Bi1 Cu2 O2 S2 Y1 in P4mm by ML-r²SCAN + spin-orbit coupling -> electronic band gap at the r2SCAN+SOC level 0.75 eV
PtSb(10-10) on top of BaO<sub>2</sub>H<sub>2</sub>(10-1) by ML-r²SCAN+rVV10 -> interface dipole potential step ΔV 1.23 eV
BaMgAg4In2 in R-3m by ML-r²SCAN -> ħω_p (max) 5.97 eV
cesium lanthanum double tungstate (CsLaW<sub>2</sub>O<sub>8</sub>) in C2/c by ML-r²SCAN -> minimum phonon thermal conductivity 0.819 W m⁻¹ K⁻¹
Sc<sub>3</sub>RhGa<sub>2</sub> in P-3m1 by ML-r²SCAN -> ρλ 17.8 ×10⁻¹⁶ Ω m²
Ag2SrSiTe4 in P1 by ML-r²SCAN -> elastic modulus 31.8 GPa
Y<sub>3</sub>Mn<sub>2</sub>Co<sub>2</sub> in P6/mmm by ML-r²SCAN -> longitudinal sound velocity v<sub>L</sub> 4.33 km/s
Bi<sub>4</sub>OTe<sub>3</sub>ClF<sub>3</sub> in Cm by ML-r²SCAN+rVV10 -> net magnetic moment μ 0.000 μ_B/atom